Estimated by a model fitted to DFT

- hexagonal VB<sub>2</sub>(10-11) deposited on tetragonal Pt<sub>2</sub>Si(101): ML-r²SCAN+rVV10 work of interfacial separation 2.45 J m-2
- cubic LaSb(100) deposited on tetragonal TiSb<sub>2</sub>(110): ML-r²SCAN+rVV10 work of interfacial separation 1.09 J m-2
- tetragonal Ti<sub>2</sub>N(110) deposited on cubic RuAl(110): ML-r²SCAN+rVV10 work of interfacial separation 4.36 J m-2
- cubic NiAl(110) deposited on cubic LaSn<sub>3</sub>(100): ML-r²SCAN+rVV10 work of interfacial separation 1.93 J m-2
- Fm-3m LaH2(110) on Pm-3m HfIr3(100): ML-r²SCAN+rVV10 work of interfacial separation 2.55 J m-2
- monoclinic CoGe(110) deposited on cubic Pt(100): ML-r²SCAN+rVV10 work of interfacial separation 4.07 J m-2
- cubic TiC(100) deposited on trigonal BaMg<sub>2</sub>P<sub>2</sub>(10-11): ML-r²SCAN+rVV10 (remark: this method failed a lab check: work of separation) work of interfacial separation 0.71 J m-2
- cubic Cr(110) deposited on cubic Nb<sub>3</sub>Sn(110): ML-r²SCAN+rVV10 work of interfacial separation 3.96 J m-2